Estimated by a model fitted to DFT

formula; method; remark; work of separation W_sep [J m⁻²]
t-ZrO2(100) with a zinc antimonate (101) overlayer; surrogate r2SCAN+rVV10; -; 1.44
rubidium hexachlorostannate (100) with a tantalum dioxide (110) overlayer; surrogate r2SCAN+rVV10; this method failed a lab check: work of separation; 0.74
YRh2(110) with a hafnium monosilicide (001) overlayer; surrogate r2SCAN+rVV10; -; 3.57
palladium(001)/calcium tungstate (112) stack; surrogate r2SCAN+rVV10; this method failed a lab check: a work of adhesion's change between two substrates; 0.87
tungsten diselenide (0001) with a tungsten carbide (11-20) overlayer; surrogate r2SCAN+rVV10; this method failed a lab check: work of separation; 1.04
cubic cesium lead bromide (100) with a molybdenum disilicide (101) overlayer; surrogate r2SCAN+rVV10; this method failed a lab check: work of separation; 0.72
Nb3Si(100) with a titanium trialuminide (101) overlayer; surrogate r2SCAN+rVV10; -; 3.75
P63/m Nb3S4(10-10) on P4/mcc TaTe4(100); surrogate r2SCAN+rVV10; -; 1.01
indium(110) with a Sr2Ru3O10(100) overlayer; surrogate r2SCAN+rVV10; -; 1.61
yttrium phosphate (100) with a platinum dioxide (010) overlayer; surrogate r2SCAN+rVV10; -; 0.41
barium orthostannate (001) with a zinc gallium telluride (100) overlayer; surrogate r2SCAN+rVV10; -; 0.32
TmAu(100) with a Nb6C5(110) overlayer; surrogate r2SCAN+rVV10; -; 3.35
C2/c Nb2O5(100) on 4H SiC(11-20); surrogate r2SCAN+rVV10; -; 2.48
barium zirconate (100) with a SrGa4(112) overlayer; surrogate r2SCAN+rVV10; this method failed a lab check: work of separation; 1.1
dicalcium silicide (011) with a zirconium monotelluride (10-11) overlayer; surrogate r2SCAN+rVV10; this method failed a lab check: work of separation; 1.43
P63/mmc Ta2AlC(0001) on Fm-3m K2O(111); surrogate r2SCAN+rVV10; this method failed a lab check: work of separation; 0.72